Estimates for ideal, clean interfaces

## Fm-3m Pt(100) on C2/m TiO(201)
surrogate r2SCAN+rVV10 results
work of separation: 4.5 J/m²

## hexagonal scandium diboride (11-20)/tetragonal strontium molybdate (001) junction
surrogate r2SCAN+rVV10 results
remark: this method failed a lab check: work of separation
work of separation: 1.4 J/m²

## orthorhombic Ag3Sn(100)/hexagonal yttrium diboride (11-20) junction
surrogate r2SCAN+rVV10 results
work of separation: 2 J/m²

## fcc nickel(100)/rhombohedral KSmS2(10-14) junction
surrogate r2SCAN+rVV10 results
remark: this method failed a lab check: work of separation
work of separation: 1.6 J/m²

## Rh(111) on YB2(10−11) (aluminium diboride structure)
surrogate r2SCAN+rVV10 results
remark: this method has passed no lab check, and failed one on pairs that react
work of separation: 4.3 J/m²

## cubic barium stannate (100)/orthorhombic iron diphosphide (101) junction
surrogate r2SCAN+rVV10 results
work of separation: 1.6 J/m²

## cubic lanthanum(110)/hexagonal LaZn5(0001) junction
surrogate r2SCAN+rVV10 results
work of separation: 2.4 J/m²

## hexagonal ZrNi3(10-10)/tetragonal Mn2Au(110) junction
surrogate r2SCAN+rVV10 results
work of separation: 3.5 J/m²

## C15 MgCu2(100)/hexagonal carbon(0001) junction
surrogate r2SCAN+rVV10 results
work of separation: 0.6 J/m²

## cubic rubidium sulfide (110)/cubic zinc aluminate (110) junction
surrogate r2SCAN+rVV10 results
work of separation: 1 J/m²

## cubic silver oxide (100)/monoclinic yttrium tantalate (11-1) junction
surrogate r2SCAN+rVV10 results
work of separation: 1.2 J/m²

## La(001) on NbSi2(0001) (C40 structure)
surrogate r2SCAN+rVV10 results
remark: this method has passed no lab check, and failed one on pairs that react
work of separation: 2.6 J/m²

## tetragonal copper gallium diselenide (101)/rhombohedral cesium dichloroiodide (01-12) junction
surrogate r2SCAN+rVV10 results
work of separation: 0.4 J/m²

## Mo(110) on WC-ended W2C(110) (ζ-Fe2N structure)
surrogate r2SCAN+rVV10 results
remark: this method has passed no lab check, and failed one on pairs that react
work of separation: 5.2 J/m²

## La(001) on TiSi2(111) (C49 structure)
surrogate r2SCAN+rVV10 results
remark: this method has passed no lab check, and failed one on pairs that react
work of separation: 2.6 J/m²

## silica(001) [I-42d]/M-LiTa3O8(010) junction
surrogate r2SCAN+rVV10 results
work of separation: 2 J/m²